1. Fm-3m Cu(110) on I4122 CdAs2(100): ML-r²SCAN+rVV10 with HSE06 band edges (remark: this method failed a lab check) n-type Schottky barrier 0.14 eV
2. intermetallic ZrAuSn (space group I4/mmm), (001) slab: ML-r2SCAN ΔE_Cl* (r2SCAN) -1.05 eV
3. amorphous yttrium lanthanum oxide (La/(Y+La) = 0.44): ML-r²SCAN+rVV10 (remark: a learned potential made the glass) mass density ρm 5.59 g cm⁻³
4. CrSi on Si(111): ML-r²SCAN with HSE06 band edges (remark: this method failed a lab check) n-type Schottky barrier 0.49 eV
5. CrRhSnO6 (space group P42nm): ML-r²SCAN+U ħω_p 0.53 eV
6. potassium cadmium oxide (K2CdO2) (space group Pbcn), Cl_O defect, Δμ at the growth limit of lowest defect ΔHf: ML-r²SCAN with HSE06 band edges (remark: further charges may be stable) formation energy (EF = Eg/2) 0.97 eV
7. In impurity in Al at T = 400 K: ML-r2SCAN segregation free energy at grain boundaries (ΔF_seg) -0.52 eV
8. intermetallic Y3Ni4Al2 (space group C2/m), (010) slab: ML-r2SCAN vacuum work function 3.69 eV